Surrogate-model predictions

ML-HSE06 predicts that antisite silicon on the carbon sublattice complexed with fluorine on the silicon site (Si_C–F_Si) in 4H-SiC has a pair binding energy for (F_Si–Si_C)^{-} formed from F_Si^{-} + Si_C^{0} (> 0 is attractive) of 2.81 eV.

ML-predicted HSE06 gives Ta on W's site next to interstitial Be in 2H-WS2 (P63/mmc) a pair binding energy for (Ta_W–Be_i)^{0} formed from Ta_W^{-} + Be_i^{+} (> 0 is attractive) of 0.51 eV.

ML-r2SCAN gives hafnium-vacancy-assisted migration of hafnium-site iron in polar orthorhombic HfO2 (q = -4) a migration barrier of 2.5 eV.

ML-predicted HSE06 gives Au migration by the interstitial mechanism in GaP (F-43m) (zinc-blende, charge +1) a migration barrier of 0.5 eV.

ML-HSE06 predicts that zinc on the gallium site complexed with scandium on the gallium site (Zn_Ga–Sc_Ga) in β-Ga2O3 has a pair binding energy for (Sc_Ga–Zn_Ga)^{-} formed from Sc_Ga^{0} + Zn_Ga^{-} (> 0 is attractive) of 0.06 eV.

ML-predicted HSE06 predicts that copper on the gallium site complexed with carbon on the gallium site (Cu_Ga–C_Ga) in zinc-blende GaAs (remark: shallow levels aren't counted) has a (−/0) defect level above the top of the valence band of 0.29 eV.

ML-HSE06 predicts that an oxygen-site vacancy complexed with chlorine on the oxygen site (V_O–Cl_O) in sinoite (Si2N2O) (remark: shallow levels aren't counted) has a (+/3+) defect level above the top of the valence band of 0.77 eV.

estimated HSE06 predicts that scandium on the gallium site complexed with rhenium on the gallium site (Sc_Ga–Re_Ga) in wurtzite GaN (P6_3mc, No. 186) has a pair binding energy for (Re_Ga–Sc_Ga)^{0} formed from Re_Ga^{0} + Sc_Ga^{0} (> 0 is attractive) of 0.23 eV.

ML-estimated HSE06 gives interstitial nitrogen complexed with manganese on the aluminum site (N_i–Mn_Al) in w-AlN (remark: shallow levels aren't counted) a (−/0) defect level above the top of the valence band of 2.77 eV.

ML-r2SCAN gives interstitial antimony diffusion in orthorhombic YF3 (q = -1) a migration barrier of 0.57 eV.

estimated HSE06 gives the iron interstitial complexed with nitrogen on the sulfur site (Fe_i–N_S) in molybdenite (MoS2) (P6_3/mmc, No. 194) (remark: shallow levels aren't counted) a (0/+) defect level above the top of the valence band of 1.03 eV.

ML-predicted HSE06 predicts that Be on Zr's site next to Ga on Zr's site in monoclinic ZrO2 (P21/c) (remark: shallow levels aren't counted) has a (0/+) defect level above the top of the valence band of 0.82 eV.